Surrogate-model predictions for possibly hypothetical materials (not simulated directly):

Crystal; Symmetry; Method; Estimated Eg (direct) [eV]
monoclinic cesium neptunyl(VI) tetrachloride; P2; ML-HSE06; 3.43
orthorhombic Si3PoTe5; C2221; ML-HSE06; 1.46